Machine-learning estimates, not calculations

According to ML-predicted hybrid DFT (HSE06), Mg_Al-Be_Al in alpha-aluminum oxide in #167 (remark: shallow levels aren't counted) has a transition level above valence band (+2/+1) of 0.12 eV.
According to ML-estimated hybrid DFT (HSE06), P_N-Na_Si in β-silicon nitride in #176 (remark: shallow levels aren't counted) has a transition level above valence band (+1/0) of 1.87 eV.